Machine-learning estimates for materials that may not exist (not first-principles results).

Task: estimate the ML-r²SCAN result for MgPtAs in P63/mmc.
Answer: elastic tensor component C11 204 GPa

Task: estimate the ML-r²SCAN result for Ag₃Ni₄Cu in P4/mmm.
Answer: elastic tensor component C11 227 GPa

Q: What does ML-r²SCAN give for Ca₁₅Al₃V₃Ge₅Au₇ in F-43m?
A: The elastic tensor component C11 is 96 GPa.

Task: estimate the ML-r2SCAN+U+rVV10 result for Cr₂WC₃O₁₅ in P1.
Answer: elastic tensor component C11 63 GPa

Task: estimate the ML-r2SCAN+U result for Mg₃Cd₄O₇ in Immm.
Answer: elastic tensor component C11 249 GPa

Q: What does ML-r²SCAN give for SrZr₂Sc₂S₈ in Cmcm?
A: The elastic tensor component C11 is 116 GPa.

Task: estimate the ML-r2SCAN+rVV10 result for Ba₃Zn₂CdS₆ in Pnma.
Answer: elastic tensor component C11 85 GPa

Task: estimate the ML-r²SCAN result for ErRe₂ in P6₃/mmc.
Answer: elastic tensor component C11 309 GPa